# A fitted model's guesses for possibly hypothetical materials

formula & theory & remark & density [g/cm³] \\
\hline
a-Ta₀.₆₄Si₀.₂₄P₀.₁₂ & ML-r2SCAN meta-GGA & a learned potential made the glass & 12.90 \\